* Ce3Ga (space group Pm-3m): ML-r²SCAN Debye temperature 221 K
* CsCoZrO3 (space group P21/m): ML-r²SCAN shifted to the HSE06 gap refractive index at 589 nm 2.2